Estimates, from a fitted model

ML-estimated Young modulus [GPa]:
Zr0.99Dy0.01C0.96 397
Bi2Lu6O21S3 129
AsCr2NbO8 209
Mo3.22Ir0.78 316
Ti6AlSi0.9Ge0.1C4 319
CRu 399
Li6O13Si4Zr 131
BrCuLi6N2 85
Cr4In8Sm 100
C5HfTaTiVZr 437
Ba2O 15.7
Fm-3m Ar0.99V0.01 3.78
Co1.5Fe2.5N 160
Ti0.7Zr0.3B2 554
Ta0.23Ge0.77 244
I-43d Ag15Si4 91
B2BaO6 62
Li14Dy3TaBr6O11 81
CrTi2 131
Pmmn Ag3Ge 84
Nb0.1V0.9C 468
As4Li6P6Zn6Zr3 110
AlC2Ru3 266
Ti0.88W0.12C 485
LaNi4Sb 118
Ca13Pd11Pt26 157
PO2Cl 19.6
I0.41Mn2.59 106
Ca0.17Na0.83Fe2As2 66
Br0.04Be0.96 250
Ti0.38Zr0.62B2 538
CdC0.04Hg1.96SeO6 48.6